Machine-learning estimates, not calculations

With surrogate HSE06, we obtain for a vacant Hf site and a vacancy left by a missing Hf atom on neighbouring sites in monoclinic HfO2 (remark: shallow levels aren't counted) a transition level above valence band (-2/-3) of 2.19 eV.
Calculations on the Te_C-Cu_i pair in 4H-SiC (P63mc) with ML-predicted HSE06 (remark: shallow levels aren't counted) yield a transition level for +1/0 relative to the VBM of 2.85 eV.